Machine-learning estimates, not calculations

[surrogate r2SCAN+rVV10] film of BaMoO3(110) on GdTaO4(001) (remark: this method failed a lab check: work of separation): W_sep = 1.7 J m-2
[surrogate r2SCAN+rVV10] film of ZnGa2Se4(100) on MgAl2O4(100): W_sep = 1 J m-2